According to ML-HSE06, the (110) surface of Ba3NiScO6 (space group C2/c) (from the bulk band edges) has a VBM depth below vacuum of 3.72 eV.
According to ML-r2SCAN+rVV10 with HSE06 band edges, HfSiO₄(101) (I4₁/amd) contacted by ScNi₂(100) (Fd3̄m) (remark: this method failed a lab check) has an n-type Schottky barrier height of 2.52 eV.
According to ML-r2SCAN+U, RbNaMo₂O₄ (space group P2/m, monoclinic) has a formation energy of -1.84 eV/atom.
At the ML-r2SCAN level, Zr₇N₈ (space group P3̄m1, trigonal) shows a shear elastic modulus of 130 GPa.
At the ML-HSE06+SOC level, the GaAs–Mg₀.₈₇₅Zn₀.₁₂₅Se heterointerface on GaSb(110) (remark: this method failed a lab check) shows a barrier height for holes going from the first layer to the second layer of 1.80 eV.
At the ML-r2SCAN+rVV10 level, a (110)-oriented surface of Ga₄GeO₄ (space group I4̄, tetragonal) shows a VBM depth below vacuum of 5.55 eV.
According to ML-r2SCAN, the (102) surface of Ni7Co4Ga (space group P-1) has a surface energy of 2.12 J m⁻².
According to ML-r2SCAN+rVV10, Li₃BaK₂BiSb₂ (space group Amm2, orthorhombic) has a conduction-band effective mass of 0.31 m_e.